Surrogate-model predictions

{"formula": "ZnO", "sg": "P63mc", "case": "Re migration by the interstitial mechanism, wurtzite, charge +1", "xc": "surrogate r2SCAN", "migration energy [eV]": 1.38}
{"formula": "SiGe, ordered as zinc blende (the real alloy is random)", "case": "interstitial Cr in the 0 charge state", "xc": "surrogate r2SCAN", "kinetic barrier to long-range diffusion [eV]": 0.81}
{"formula": "BN", "sg": "F-43m", "case": "migration of interstitial Br, zinc-blende, charge +3", "xc": "ML-predicted r2SCAN", "migration energy [eV]": 3.49}
{"formula": "TaN", "sg": "P-6m2", "case": "La on Ta moving with a neighbouring V_Ta, WC-type", "xc": "ML-r2SCAN", "long-range migration barrier [eV]": 4.28}